Machine-learning estimates, not calculations

{"compound": "Pmmn Ag3Sn(001)/Pnma ZrPtGe(100) junction", "method": "surrogate r2SCAN+rVV10", "W_sep [J m⁻²]": 2.76}
{"compound": "P21/m ZrS3(001) on Cmm2 V2MoO8(010)", "method": "surrogate r2SCAN+rVV10", "W_sep [J m⁻²]": 0.26}
{"compound": "I4/mmm Gd2BiO2(101)/P6222 NbSi2(10-11) junction", "method": "surrogate r2SCAN+rVV10", "W_sep [J m⁻²]": 1.79}
{"compound": "Fm-3m ErSb(100)/Fd-3m HfMo2(100) junction", "method": "surrogate r2SCAN+rVV10", "W_sep [J m⁻²]": 2.51}
{"compound": "I4/mcm TiSb2(112)/Pm-3m VIr3(111) junction", "method": "surrogate r2SCAN+rVV10", "W_sep [J m⁻²]": 3.14}
{"compound": "P6/mmm ScB2(11-20)/C2/c BiVO4(010) junction", "method": "surrogate r2SCAN+rVV10", "remark": "this method failed a lab check: work of separation", "W_sep [J m⁻²]": 2.81}
{"compound": "Fd-3m Pd13Te3(100)/I4/mcm KN3(001) junction", "method": "surrogate r2SCAN+rVV10", "remark": "this method failed a lab check: work of separation", "W_sep [J m⁻²]": 0.59}
{"compound": "Fm-3m TiC(100)/R-3m RbSmSe2(0001) junction", "method": "surrogate r2SCAN+rVV10", "remark": "this method failed a lab check: work of separation", "W_sep [J m⁻²]": 0.27}
{"compound": "P4/mbm Hf3Si2(111)/Cmcm CaTi2O4(010) junction", "method": "surrogate r2SCAN+rVV10", "W_sep [J m⁻²]": 2.52}
{"compound": "Pm-3n V3Ge(100)/P-4m2 HgCdTe2(001) [zincblende (100)] junction", "method": "surrogate r2SCAN+rVV10", "remark": "this method failed a lab check: work of separation", "W_sep [J m⁻²]": 1.69}
{"compound": "C2/c Ta6S(10-1) on Fm-3m ZrO2(110)", "method": "surrogate r2SCAN+rVV10", "remark": "this method failed a lab check: work of separation", "W_sep [J m⁻²]": 2.03}
{"compound": "CuZn(110) on TaC(001) (rock salt structure)", "method": "surrogate r2SCAN+rVV10", "remark": "this method has passed no lab check, and failed one on pairs that react", "W_sep [J m⁻²]": 2.03}
{"compound": "P4/mmm CoPt(001) on P3121 BaZnO2(01-12)", "method": "surrogate r2SCAN+rVV10", "remark": "this method failed a lab check: work of separation", "W_sep [J m⁻²]": 1.82}
{"compound": "R-3c LaCuO3(11-20)/P4/mmm CoPt(001) junction", "method": "surrogate r2SCAN+rVV10", "W_sep [J m⁻²]": 3.29}
{"compound": "Cmcm DyCl3(001)/R-3 Ba2BiSbO6(01-12) junction", "method": "surrogate r2SCAN+rVV10", "W_sep [J m⁻²]": 0.33}
{"compound": "Fm-3m Ni(111)/Fm-3m Li2Se(111) junction", "method": "surrogate r2SCAN+rVV10", "remark": "this method failed a lab check: work of separation", "W_sep [J m⁻²]": 0.81}
{"compound": "I4/mmm Pt2Si(112)/R-3m RbDyO2(10-11) junction", "method": "surrogate r2SCAN+rVV10", "remark": "this method failed a lab check: work of separation", "W_sep [J m⁻²]": 1.16}
{"compound": "Im-3m Li(100)/P6/mmm ThNi2(10-11) junction", "method": "surrogate r2SCAN+rVV10", "W_sep [J m⁻²]": 1.4}
{"compound": "Fm-3m SrF2(110)/Fm-3m AgBr(110) junction", "method": "surrogate r2SCAN+rVV10", "W_sep [J m⁻²]": 0.53}
{"compound": "Pm-3m SrTl(110)/P-3m1 Nd2O2Se(0001) junction", "method": "surrogate r2SCAN+rVV10", "remark": "this method failed a lab check: work of separation", "W_sep [J m⁻²]": 0.77}
{"compound": "P21/c NdS2(100)/F-43m SiC(100) junction", "method": "surrogate r2SCAN+rVV10", "W_sep [J m⁻²]": 2.22}
{"compound": "P4/mcc NbTe4(100) on Pa-3 MgTe2(110)", "method": "surrogate r2SCAN+rVV10", "remark": "this method failed a lab check: work of separation", "W_sep [J m⁻²]": 0.41}
{"compound": "P63/mmc Re(10-10) on P213 PtAl(110)", "method": "surrogate r2SCAN+rVV10", "W_sep [J m⁻²]": 3.74}
{"compound": "Fd-3m PrPt2(111)/P63/mmc InSe(0001) junction", "method": "surrogate r2SCAN+rVV10", "remark": "this method failed a lab check: work of separation", "W_sep [J m⁻²]": 1.25}
{"compound": "AgMg(110) on CaCO3(10−14) (calcite structure)", "method": "surrogate r2SCAN+rVV10", "remark": "this method failed a lab check: a work of adhesion's change between two substrates", "W_sep [J m⁻²]": 0.73}
{"compound": "Im-3m W(111)/P-3m1 CaCd2P2(0001) junction", "method": "surrogate r2SCAN+rVV10", "remark": "this method failed a lab check: work of separation", "W_sep [J m⁻²]": 3.26}
{"compound": "P-6m2 NbN(10-10) on Fm-3m Pt(100)", "method": "surrogate r2SCAN+rVV10", "W_sep [J m⁻²]": 2.98}
{"compound": "P42/mnm FeGa3(101)/P4/nmm LiOH(001) junction", "method": "surrogate r2SCAN+rVV10", "W_sep [J m⁻²]": 0.36}
{"compound": "Pnma Ir3Si4(100) on Pnma IrSi(011)", "method": "surrogate r2SCAN+rVV10", "W_sep [J m⁻²]": 4}
{"compound": "Pm-3m AuZn(111)/Fd-3m LuIr2(111) junction", "method": "surrogate r2SCAN+rVV10", "W_sep [J m⁻²]": 3.22}
{"compound": "Pm-3m MgPd(100)/P42/n Zr3Ge(100) junction", "method": "surrogate r2SCAN+rVV10", "W_sep [J m⁻²]": 3.71}
{"compound": "Pm-3m TiTc(111)/Pnnm Pd2B(101) junction", "method": "surrogate r2SCAN+rVV10", "W_sep [J m⁻²]": 4.44}